Compound, Symmetry, System, Functional, Remark, Result
LaAlO₃(10−10) with a Pt(001) overlayer, -, -, ML-r²SCAN+rVV10, this method failed a lab check, work of separation 1.30 J/m²
In₃AsSe₆, "Cm, monoclinic", -, ML-HSE06+D3, -, estimated band gap 1.19 eV
MgHf2CaN4, P-6m2, -, ML-r2SCAN, -, bulk modulus 177 GPa
La2US5, Pnma, (101) surface, ML-r2SCAN, -, surface energy 0.68 J/m²
orthorhombic strontium hafnate, "Pnma, orthorhombic", Nb_Hf center, ML-HSE06, further charges may be stable, transition level above valence band (0/-1) 4.73 eV
C10H8Br2CdI2N2, P21/c, "O on Br's site, in the growth that favours it most", ML-r²SCAN with HSE06 band edges, further charges may be stable, formation energy with Fermi level in mid gap 1.57 eV
KH₂PO₃, "Pm, monoclinic", -, ML-HSE06, -, estimated band gap 7.73 eV
Ga₁₆CuSiSn₁₂, "Pnma, orthorhombic", -, "ML-r²SCAN, from the Fermi surface", -, mean plasma frequency 3.82 eV